Estimates for ideal, clean interfaces

According to ML-r²SCAN+rVV10, P6/mmm SrAg5(11-21) on Pnna SnWO4(010) (remark: this method failed a lab check: work of separation) has an ideal work of separation of 1.3 J/m^2.